Estimates, from a fitted model

Columns: ML-estimated volume per atom [Å³]; ML-estimated bulk modulus [GPa]
VCu: 12.8 150
Pd7Se1.8S0.2: 15.4 140
Ni0.98Pt0.02: 11.0 190
Al0.01Ga2.99Cl7: 28 11
S2Cl9N22: 18.6 10
Ag3TaTe4: 31 20
Pd2In: 16.1 140
Si0.95Ag0.05: 19.0 90
Dy2Si5Hg12CO21: 15.8 76
Cs2KMnZr6N6: 18.4 90
AuSiSe2: 25 24
Cu3NiH6S6Cl2: 15.1 35
BaKSe2O9: 15.7 33
KCdC3O3N3: 15.0 21
BaTm3La3HgS11: 24 67
Cs4Ti2Au7: 29 33